ML-r²SCAN+rVV10 with HSE06 band edges predicts that a sulfur interstitial in monoclinic Sr₃Se₂S [Cc] (in the growth limit that most favours this defect) (remark: further charges may be stable) has a formation energy at the VBM for charge state +2 of 0.7 eV.
ML-r²SCAN with HSE06 band edges gives a cadmium-on-phosphorus antisite in tetragonal cadmium germanium phosphide [I4̄2d] (in the growth limit that most favours this defect) (remark: further charges may be stable) a formation energy at the VBM for charge state +2 of 1.3 eV.
ML-r²SCAN with HSE06 band edges gives a substitutional nitrogen impurity at the oxygen site in orthorhombic indium titanate [Pnma] (in the growth limit that most favours this defect) (remark: further charges may be stable) a formation energy at the VBM for charge state +2 of -0.3 eV.
ML-r²SCAN+rVV10 with HSE06 band edges gives a tellurium interstitial in cubic Mg₃HgTe₄ [P4̄3m] (in the growth limit that most favours this defect) (remark: further charges may be stable) a formation energy at the VBM for charge state +2 of 0.8 eV.